Estimates, from a fitted model

# ML-estimated energy gap [electron-volts]; ML-estimated shear modulus [gigapascals]; ML-estimated Debye temperature [K]
Sr2SiTe2Se2 [P21/m] 1.89 16.4 186
Sr2SeO 3.63 31.3 268
Ga0.94Co0.06I3O9 3.42 22.7 261
Ca3Gd2(PS4)4 3.07 19.0 280
Rb3BiTe3 1.27 6.7 115
FeZn0.4Mn0.6Mo3O8 1.17 63 452
La2S2.9O0.1 2.80 32.9 288
Cs2In2Cl5.4Br0.6 2.82 8.6 157
Dy0.04Tm0.96Cu3Te3 0.27 24.1 208
AgKS4Y2 2.48 27.7 275
LuIn(FeO3)2 1.75 74 463
Sn2H6Te [Pbcn] 2.82 6.9 167
KSbBr3 2.20 6.6 139
K2Cd0.11Hg5.89S7 1.65 13.3 155
Y3PdF11 3.77 37.7 384
Na0.031Ni0.969O 3.85 88 596
NaSc(BrO3)4 5.02 16.4 272
BeSb2O4 3.24 21.2 279
Gd2Mg2Se2O3 3.42 48.8 324
Li3LaSb2 0.57 32.8 302
Na2In2SiSe6 2.64 10.7 176
Hg2Bi7S5I4Cl11 1.96 11.6 143
Te0.94I0.06 0.54 12.5 144
CsHI2 5.03 4.56 97.8
ordered Cs0.5Na0.5GeSe4 2.06 8.9 160
RbNdSnS4 2.60 14.0 197
Ga1.66In0.34Se3 2.32 20.0 226
CsDyTe4 0.95 15.6 162
MgRb2Br4 5.98 8.3 158
Ga1.96Sc0.04O3 5.04 81 565
Sr8Tm12Al10O41 6.10 99 533
LiB2.97Te0.03 1.93 98 986